ML-HSE06 gives C14H10N4O4 (space group P-1, No. 2) a predicted band gap of 2.96 eV.
ML-DD-r2SCANH with spin-orbit coupling gives Hg3O2I2 (space group P3, No. 143) a predicted band gap of 1.85 eV.
ML-HSE06 gives ordered Rb1.5Li0.5CrO4 (space group P-3m1, No. 164) a predicted band gap of 4.43 eV.
ML-HSE06 predicts that Na3MnRh3S8 (space group R-3m, No. 166) has a predicted band gap of 1.41 eV.
ML-HSE06 gives SrMo2O7 (space group P-1, No. 2) a predicted band gap of 4.32 eV.
ML-HSE06 predicts that Sr2PdRhN2 (space group Pmmm) has a predicted band gap of 0.00 eV.
ML-HSE06 predicts that Cs2NbTe2S (space group C2/m, No. 12) has a predicted band gap of 1.75 eV.
ML-HSE06 gives CrSeO6 (space group P21, No. 4) a predicted band gap of 3.51 eV.
ML-HSE06 gives CaGd2Se4 (space group P2/m) a predicted band gap of 1.97 eV.
ML-HSE06 predicts that LaAc4Mg2GaSi2N10 (space group P21/m, No. 11) has a predicted band gap of 2.15 eV.
ML-HSEsol gives CuCdGeO4 (space group P4122) a predicted band gap of 3.16 eV.
ML-DD-r2SCANH with spin-orbit coupling predicts that K3AgNbO3F3 (space group R3c, No. 161) has a predicted band gap of 6.27 eV.